According to ML-r2SCAN with HSE06 band edges, a K atom occupying a Ba lattice site (K_{Ba}) in orthorhombic Ba₂Si₅N₈ in Pmn2₁ (in the growth regime where the defect forms most readily) (remark: further charges may be stable) has a formation energy with the Fermi level at midgap of 0.02 eV.

At the ML-r2SCAN with HSE06 band edges level, H at an interstitial site (Hᵢ) in cubic RuGe in P2₁3 (in the growth regime where the defect forms most readily) (remark: further charges may be stable) shows a formation energy with the Fermi level at midgap of 1.36 eV.

According to ML-r2SCAN+rVV10 with HSE06 band edges, substitutional Mn on the Y site in BaYAgSe3 in Cmcm (at the defect's most favorable μ limit) (remark: further charges may be stable) has a formation energy with the Fermi level at midgap of 0.35 eV.

At the ML-r2SCAN with HSE06 band edges level, a vanadium atom occupying a Ca lattice site in cubic Ca₆HfO₈ in Fm3̄m (in the growth regime where the defect forms most readily) (remark: further charges may be stable) shows a formation energy with the Fermi level at midgap of 0.22 eV.

According to an ML model of the study of a defect (r2SCAN, against HSE06's band edges), a F atom occupying an O lattice site (F_{O}) in monoclinic AgTeO₃ in P2₁/m (remark: further charges may be stable) has an E_f(defect) at EF = (EV + EC)/2 for the most favorable chemical potentials of 0.54 eV.

At the ML model of the study of a defect (r2SCAN, against HSE06's band edges) level, interstitial Na in YBi3O6 in R-3 (remark: further charges may be stable) shows an E_f(defect) at EF = (EV + EC)/2 for the most favorable chemical potentials of 0.81 eV.

At the ML-r2SCAN with HSE06 band edges level, a Zr atom occupying an Y lattice site (Zr_{Y}) in tetragonal yttrium oxytelluride in I4/mmm (in the growth regime where the defect forms most readily) (remark: further charges may be stable) shows a formation energy with the Fermi level at midgap of -0.27 eV.

At the ML model of the study of a defect (r2SCAN, against HSE06's band edges) level, a N atom occupying an O lattice site (N_{O}) in orthorhombic strontium zirconium trioxide in Pnma (remark: further charges may be stable) shows an E_f(defect) at EF = (EV + EC)/2 for the most favorable chemical potentials of 1.48 eV.

According to ML-r2SCAN with HSE06 band edges, O on F's site in KAsF6 in R-3m (in the growth that favours it most) (remark: further charges may be stable) has a formation energy with the Fermi level at midgap of 1.98 eV.

At the ML-r2SCAN with HSE06 band edges level, a Cl atom occupying an O lattice site (Cl_{O}) in orthorhombic barium metatitanate in C222₁ (in the growth regime where the defect forms most readily) (remark: further charges may be stable) shows a formation energy with the Fermi level at midgap of 0.42 eV.

According to ML-r2SCAN with HSE06 band edges, an O interstitial (Oᵢ) in triclinic hafnium diphosphate in P1̄ (in the growth regime where the defect forms most readily) (remark: further charges may be stable) has a formation energy with the Fermi level at midgap of 2.72 eV.

According to ML-r2SCAN with HSE06 band edges, a Cd vacancy defect (Vac_{Cd}) in monoclinic Li₅CdCu₂Sb₂Se₅ in P2₁/c (in the growth regime where the defect forms most readily) (remark: further charges may be stable) has a formation energy with the Fermi level at midgap of 0.41 eV.

At the ML model of the study of a defect (r2SCAN, against HSE06's band edges) level, interstitial Mg in YGaO3 in Pnma (remark: further charges may be stable) shows an E_f(defect) at EF = (EV + EC)/2 for the most favorable chemical potentials of 3.78 eV.

At the ML-r2SCAN with HSE06 band edges level, Sr on the C site (Sr_{C}) in hexagonal Sr₃Co(CN)₃ in P6₃/m (in the growth regime where the defect forms most readily) (remark: further charges may be stable) shows a formation energy with the Fermi level at midgap of 3.03 eV.

According to ML-r2SCAN with HSE06 band edges, a Si atom occupying a P lattice site (Si_{P}) in tetragonal cadmium diphosphide in P4₃2₁2 (in the growth regime where the defect forms most readily) (remark: further charges may be stable) has a formation energy with the Fermi level at midgap of 1.18 eV.

At the ML model of the study of a defect (r2SCAN, against HSE06's band edges, with one trapped carrier's self-interaction removed) level, H at an interstitial site (Hᵢ) in monoclinic ScSbO₄ in P2/c (remark: further charges may be stable) shows an E_f(defect) at EF = (EV + EC)/2 for the most favorable chemical potentials of -0.03 eV.

At the ML model of the study of a defect (r2SCAN, against HSE06's band edges) level, a Bi atom occupying a P lattice site (Bi_{P}) in monoclinic Ag₂ZnIn₂P₅ in Cm (remark: further charges may be stable) shows an E_f(defect) at EF = (EV + EC)/2 for the most favorable chemical potentials of 0.58 eV.

At the ML model of the study of a defect (r2SCAN+rVV10, against HSE06's band edges) level, interstitial F in As2Te3 in C2/m (remark: further charges may be stable) shows an E_f(defect) at EF = (EV + EC)/2 for the most favorable chemical potentials of 0.93 eV.

At the ML-r2SCAN with HSE06 band edges level, a C vacancy defect (Vac_{C}) in hexagonal ScGaCO in P6₃mc (in the growth regime where the defect forms most readily) (remark: further charges may be stable) shows a formation energy with the Fermi level at midgap of 2.11 eV.

At the ML-r2SCAN+rVV10 with HSE06 band edges level, interstitial Cd in HgCd3Te4 in P-4m2 (in the growth that favours it most) (remark: further charges may be stable) shows a formation energy with the Fermi level at midgap of 1.18 eV.

According to ML-r2SCAN with HSE06 band edges, O vacancy in CaBi2TiO6 in R3 (in the growth that favours it most) (remark: further charges may be stable) has a formation energy with the Fermi level at midgap of 0.96 eV.

According to ML-r2SCAN with HSE06 band edges, a C interstitial (Cᵢ) in tetragonal Mg₂CO₄ in P4₁22 (in the growth regime where the defect forms most readily) (remark: further charges may be stable) has a formation energy with the Fermi level at midgap of 6.06 eV.

At the ML-r2SCAN+rVV10 with HSE06 band edges level, O on P's site in CsMg4P3 in Pbca (in the growth that favours it most) (remark: further charges may be stable) shows a formation energy with the Fermi level at midgap of 1.13 eV.

According to ML-r2SCAN with HSE06 band edges, a Ca interstitial (Caᵢ) in orthorhombic CaTi₂O₅ in Pbam (in the growth regime where the defect forms most readily) (remark: further charges may be stable) has a formation energy with the Fermi level at midgap of 0.54 eV.